Output of a DFT surrogate for materials that may not exist (not calculations).

We ran ML-r2SCAN meta-GGA on trigonal Zn<sub>2</sub>SrBiO<sub>6</sub> [P-31c] and found that its states at Fermi level with spin-orbit coupling is 0.554 per eV per atom.
We ran ML-r2SCAN+rVV10 on the (210) BiRb$_3$S$_3$ surface [P2$_1$3] and found that its tensile surface stress averaged over directions is 0.06 N/m.
We ran ML-r2SCAN+rVV10 shifted to the HSE06 gap on CaN$_2$H$_6$Br$_2$ [C2/m] and found that its onset of direct absorption at 10 per μm is 6.62 eV.
When SnBeAg$_2$S$_4$ [I$\bar{4}$] is calculated with ML-r2SCAN+rVV10, the Young's modulus is 54 GPa.
We ran ML-r2SCAN meta-GGA on CuCo$_{15}$B$_{16}$ [Cm] and found that its states at Fermi level is 0.305 per eV per atom.
When Ni(111) bonded to Ti-ended 211 MAX-type Ti$_2$GaC(0001) is calculated with ML-r2SCAN+rVV10, the spacing is 2.16 Å.
We ran ML-r2SCAN meta-GGA on Rh$_4$Sn$_{15}$Fe$_2$ [P3] and found that its sunlight absorbed by an opaque piece is 37.9 %.
When the (210) surface of InBiO3 [Pnma] (from the bulk band edges) is calculated with ML-HSE06 hybrid DFT, the electron affinity is 2.66 eV.